Learned estimates of DFT results:

When TaBS$_{4}$ [C2/m] is calculated with ML-r²SCAN+rVV10, the C33 is 133 GPa.

When CaSrRh2In4 [Amm2] is calculated with ML-r²SCAN, the C33 is 84 GPa.